These calculated values have been blurred a little, so none is exact

Compound & Space group & Case & Theory & Remark & Result \\
\hline
corundum (Al₂O₃) & - & Ti substitutional on Al next to a Zn substitutional on Al & approximate HSE & - & binding energy (positive if they attract) (Ti_Al(0) + Zn_Al(-1) → Ti_Al–Zn_Al(-1)) 0.68 eV \\
diamond (C) & - & substitutional N next to substitutional P & approximate HSE & - & binding energy (positive if they attract) (Fermi level at the conduction band's bottom) 1.47 eV \\
monoclinic HfO₂ & - & Al substitutional on Hf next to a Sn substitutional on Hf & approximate HSE & the host may rearrange around Al_Hf–Sn_Hf(+1) & transition level above valence band (+1/0) 0.56 eV \\
monoclinic ZrO₂ & - & Y substitutional on Zr next to a H interstitial & approximate HSE & - & transition level below conduction band (0/-2) 0.94 eV \\
α-quartz SiO2 & P3221 & Al on Si's site next to interstitial Na & approximate HSE & - & transition level above valence band (+1/0) -0.11 eV \\
wurtzite AlN & P63mc & Ge on Al's site next to a vacancy of Al & approximate HSE & v_Al can rearrange into a lower defect & binding energy (positive if they attract) (Ge_Al(+1) + v_Al(+1) → Ge_Al–v_Al(+2)) -0.34 eV \\
h-BN & P6₃/mmc & C substitutional on N next to a N vacancy & approximate HSE & C_N–v_N(0) has rearranged away from the named sites & binding energy (positive if they attract) (C_N(-1) + v_N(+1) → C_N–v_N(0)) 2.23 eV \\
wurtzite GaN & - & Mn substitutional on Ga next to a Be interstitial & approximate HSE & - & transition level above valence band (+2/+1) 0.46 eV \\
β-Si₃N₄ & P6₃/m & P substitutional on Si next to a Si antisite on the N site & approximate HSE & P_Si–Si_N(-1) can rearrange into a lower defect; P_Si–Si_N can rearrange into a lower defect & binding energy (positive if they attract) (Fermi level at mid-gap) 2.28 eV \\
2H-MoS₂ & P6₃/mmc & C substitutional on S next to a Nb substitutional on Mo & approximate HSE & - & binding energy (positive if they attract) (C_S(0) + Nb_Mo(-1) → C_S–Nb_Mo(-1)) -0.41 eV \\
beta-Ga2O3 & C2/m & Hf on Ga's site next to Li on Ga's site & approximate HSE & - & transition level above valence band (0/-1) 1.44 eV \\
diamond cubic Si & - & substitutional C next to substitutional Te & approximate HSE & - & binding energy (positive if they attract) (between neutral defects) 0.86 eV \\
4H-SiC & - & As substitutional on Si next to a vanadium substitutional on Si & approximate HSE & - & transition level above valence band (+1/0) 1.48 eV \\
GeO2 & P3121 & F migration by the interstitial mechanism, α-quartz, charge +1 & approximate r²SCAN & - & migration barrier (along [0 0 1]) 1.16 eV \\
zinc-blende SiGe & F-43m & B on Ge's site next to P on Ge's site, an ordered alloy & approximate HSE & - & binding energy (positive if they attract) (B_Ge(-1) + P_Ge(+1) → B_Ge–P_Ge(0)) 0.36 eV \\